Surrogate-model predictions

Compound & Space group & System & Theory & Remark & Result \\
\hline
polar orthorhombic HfO₂ & #29 & As interstitial migration, q=+1 & estimated r2SCAN & - & migration barrier 1.39 eV \\
4H-CSi & #186 & Mn interstitial migration, q=+1 & surrogate r2SCAN & - & migration barrier 3.27 eV \\
theta-Al₂O₃ & #12 & complex formed by a substitutional Te impurity at the O site and an Al vacancy defect & estimated HSE06 & shallow levels aren't counted & transition level (3+/4+) above Ev 0.79 eV \\